# Approximate values from a learned model for possibly hypothetical materials (not simulated directly)

compound & symmetry & case & method & remark & result \\
\hline
F-43m ZnSe(110) on R-3m BaGeF6(11-20) & - & - & ML-r2SCAN+rVV10 with HSE06 band edges & - & VBO (ZnSe − BaGeF6) 4.95 eV \\
interface between a-Hf0.9Sc0.1O1.95 and Ge & - & - & ML-r2SCAN with hybrid band edges & a learned potential made the glass; this method failed a lab check & CBO (Hf0.9Sc0.1O1.95 − Ge) 2.71 eV \\
orthorhombic K2CsBS3 & Pmmn & - & ML-r2SCAN+rVV10 & - & average electron effective mass 1.62 mₑ \\
ErMo2SbO9 & C2/c & (010) surface & ML-DFT-r2SCAN & - & γ_surf 0.44 J/m^2 \\
tetragonal In2Zr6ON & I4/mmm & - & ML-DFT-r2SCAN & - & predicted energy band gap 0.00 eV \\
trigonal Np2PrO6 & P-3m1 & - & ML-DFT-r2SCAN & - & B0 184 GPa \\
Pnma LaRhO3(001) on P-3m1 Ge2Sb2Te5(0001) & - & - & ML-r2SCAN+rVV10 with HSE06 band edges & - & VBO (LaRhO3 − Ge2Sb2Te5) -0.94 eV \\
Al host with S solute at T = 800 K & - & - & ML-DFT-r2SCAN & - & Gibbs energy of GB segregation -1.03 eV \\